Surrogate-model predictions for possibly hypothetical materials

Calculations on La_{Hg} in Hg2P2O7·2H2O (space group P-1, no. 2) with ML-r2SCAN with HSE06 band edges (remark: further charges may be stable) yield a charge-state transition level (0/+) referenced to the VBM of 3.26 eV.

With ML-HSE, we obtain for Nb_{Hf} in Ag2HfCl6 (space group P-62m, no. 189) (remark: further charges may be stable) a charge-state transition level (0/+) referenced to the VBM of 1.50 eV.

Calculations on Cu on Mg's site in Mg4MnV2CuO8 (space group Pbcn) with ML-HSE (remark: further charges may be stable) yield a charge-state transition level (0/+) referenced to the VBM of 0.10 eV.

With ML-r2SCAN+rVV10 with HSE06 band edges, we obtain for Te vacancy in Al7TlSi2Te2As4 (space group I-4) (remark: further charges may be stable) a charge-state transition level (0/+) referenced to the VBM of 0.51 eV.

Calculations on V_{O} in BaHf2O5 (space group Pnma, no. 62) with ML-DD-RSH-CAM (remark: further charges may be stable) yield a charge-state transition level (0/+) referenced to the VBM of 5.23 eV.

Calculations on Ba_{i} in BaB2O4 (space group Pbcn, no. 60) with ML-HSE (remark: further charges may be stable) yield a charge-state transition level (0/+) referenced to the VBM of 5.39 eV.

With ML-DD-RSH-CAM, we obtain for Sb on Mg's site in Gd2MgGeO6 (space group P21/c) (remark: further charges may be stable) a charge-state transition level (0/+) referenced to the VBM of 6.37 eV.

Calculations on V_{F} in FrMgF3 (space group Pm-3m, no. 221) with ML-HSE (remark: further charges may be stable) yield a charge-state transition level (0/+) referenced to the VBM of 6.69 eV.